# Output of a DFT surrogate for possibly hypothetical materials

crystal  space group  functional  result
YPdZn2  Cmcm  ML-DFT-r2SCAN  lowest plasmon 12.7 eV
Rb2FeCl7  I4/mmm  ML-r²SCAN + SOC  conduction spin splitting coefficient α 0.0000 eV Å
Hg2YCeF8  I-4  ML-r²SCAN+U shifted to the HSE06 gap  refractive index at long wavelengths 1.72
Ca5RhIn4  P4/mmm  ML-DFT-r2SCAN  resistivity times mean free path along worst axis 16.7 ×10⁻¹⁶ Ω m²
MnSeO3  P21/c  ML-r²SCAN+U  vibrational free energy (50 K) 61.9 meV/atom
Be2PrAlO5  I4/mcm  ML-DFT-r2SCAN  cohesive energy with spin-orbit coupling 6.44 eV/atom
BaMgSc6CuPt9  R3m  ML-DFT-r2SCAN  reflectance (dip in reflectance) 36.6 %
GeS  R3m  ML-r²SCAN+D4  density 4.14 g/cm³